Estimated by a model fitted to DFT

Formula, Functional, Work of separation [J/m²]
cubic LaPt2 (111) with a cubic Pt (100) overlayer, surrogate r²SCAN+rVV10, 4.43